Q: What does ML-r2SCAN+rVV10 give for a Zn$_{2}$AlO$_{2}$N(100) slab (#36)?
A: The ionization energy is 5.88 eV.

Task: estimate the ML-r2SCAN+rVV10 result for the Y (0001)–anatase-structured TiO$_{2}$ (101) interface (remark: this method failed a lab check).
Answer: work of separation (WoS) 2.71 J/m^2

Task: estimate the ML-r²SCAN result for Na$_{2}$GeH$_{6}$ (#225).
Answer: G 16.1 GPa

Task: estimate the ML-r²SCAN result for Hf$_{5}$W$_{3}$O$_{19}$ (#194).
Answer: electron effective mass m* 2.02 m0

Q: What does ML-r²SCAN give for a RbBC$_{8}$(10$\bar{1}$0) slab (#189) (from the bulk band edges)?
A: The ionization energy is 3.17 eV.

Q: What does ML-r2SCAN+rVV10 give for Cu(111) on MgF2(101) (rutile structure) (remark: this method failed a lab check)?
A: The work of separation (WoS) is 0.49 J/m^2.

Q: What does ML-r2SCAN+rVV10 give for a-As$_{25}$Sb$_{26}$Se$_{26}$Te$_{23}$ (remark: a learned potential made the glass)?
A: The E-modulus is 20.2 GPa.

Task: estimate the ML-r2SCAN+rVV10 with HSE06 band edges result for hexagonal C (0001) on a monoclinic AlGa$_{3}$N$_{4}$ (010) [wurtzite (11-20)] substrate (remark: this method failed a lab check).
Answer: electron barrier height 1.88 eV

Q: What does ML-r2SCAN with hybrid band edges give for amorphous Ga2Sr2O5 on GaN (remark: a learned potential made the glass; this method failed a lab check)?
A: The conduction-band offset (Ga$_{2}$Sr$_{2}$O$_{5}$ minus GaN) is 1.15 eV.

Q: What does ML-r²SCAN give for the F impurity in Co at T = 600 K?
A: The ΔG$_{seg}$ (bulk → GB) is -1.29 eV.

Q: What does ML-HSE06 give for a Rb$_{2}$Cu(H$_{2}$As$_{2}$O$_{7}$)$_{2}$·2H$_{2}$O(001) slab (#2) (from the bulk band edges)?
A: The ionization energy is 7.81 eV.

Task: estimate the ML-r²SCAN result for K$_{2}$MgHgF$_{6}$ (#225).
Answer: valence-band hole effective mass 2.67 m0